Surrogate-model predictions

According to estimated r2SCAN, Ti atom at an interstitial site, q = +4 in tetragonal ZrO2 has an energy barrier for diffusion (excluding formation) of 2.48 eV.
At the ML-estimated r2SCAN level, the +3 state of In_int in SiC (3C) shows an energy barrier for diffusion (excluding formation) of 3.27 eV.